A machine-learned model estimated all of the following values to approximate the stated functional; they are not calculations or measurements. Some random noise has been added.

In the ML-estimated HSE06 description of the nearest-neighbour configuration of one Bi atom in place of a host S atom and Ba at a site normally held by W in bulk 2H-WS2, the pair binding strength (energy by which the neutral pair lies below its separate neutral constituents) is 0.8 eV.
Density functional theory with ML-estimated HSE06 puts the defect-defect binding energy for the Cr_Mo substitutional defect and the Nb_Mo substitutional defect on neighbouring sites in bulk 2H-MoS2 (remark: all defects neutral) at -0.1 eV.
Here the pair binding strength (energy by which the neutral pair lies below its separate neutral constituents) for TiO2 (P42/mnm) containing Br substituting for O and an interstitial Hf atom as nearest neighbours is given by ML-estimated HSE06 as about -0.74 eV.
ML-estimated HSE06 predicts the defect-pair binding energy for an extra Ag atom between lattice sites directly beside substitutional Fe on the Hf site in monoclinic HfO2 (remark: all defects neutral) to be about 5.1 eV.
Based on ML-estimated HSE06, the pair stabilization energy (energy saved by combining two neutral defects into a neutral complex) for substitutional P on the As site and the V_Ga defect in adjacent positions in the GaAs lattice is estimated at about 0.3 eV.
